Machine-learning estimates, not calculations

{"compound": "IrSi(011)/IrO2(101)", "method": "ML-predicted r2SCAN+rVV10", "separation work [J m-2]": 2.42}
{"compound": "PrH2(111)/YCu5(0001)", "method": "ML-predicted r2SCAN+rVV10", "separation work [J m-2]": 1.88}
{"compound": "CaAgAs(10-10)/CsICl2(11-20)", "method": "ML-predicted r2SCAN+rVV10", "separation work [J m-2]": 1.41}
{"compound": "Fm-3m LuS(100) on P-6m2 ZrTe(11-20)", "method": "ML-predicted r2SCAN+rVV10", "separation work [J m-2]": 1.45}
{"compound": "P63/mmc Re(10-10) on P63/mmc Nb2AlC(0001)", "method": "ML-predicted r2SCAN+rVV10", "separation work [J m-2]": 5.88}
{"compound": "BaWO4(001)/ZnGa2O4(100)", "method": "ML-predicted r2SCAN+rVV10", "separation work [J m-2]": 1.63}
{"compound": "Zr(10-10)/YB12(110)", "method": "ML-predicted r2SCAN+rVV10", "separation work [J m-2]": 5.18}
{"compound": "Tb(10-10)/hexagonal GaN(11-20)", "method": "ML-predicted r2SCAN+rVV10", "remark": "this method failed a lab check: work of separation", "separation work [J m-2]": 3.05}
{"compound": "LaNi2(100)/ZrSi2(021)", "method": "ML-predicted r2SCAN+rVV10", "separation work [J m-2]": 3.09}
{"compound": "HfB12(110)/TiRu(110)", "method": "ML-predicted r2SCAN+rVV10", "separation work [J m-2]": 5.27}
{"compound": "Ag2F(01-11)/CoGe2(110)", "method": "ML-predicted r2SCAN+rVV10", "separation work [J m-2]": 1.53}
{"compound": "ZrTe(10-11)/CoGe(100)", "method": "ML-predicted r2SCAN+rVV10", "separation work [J m-2]": 2.61}